A fitted model's guesses for possibly hypothetical materials (not simulated directly).

When the interchange of one Ag atom and one Zn atom in Ag3ZnIn (space group No. 2) (charge: 0) is calculated with ML-r²SCAN, the close anti-site pair energy is 0.01 eV.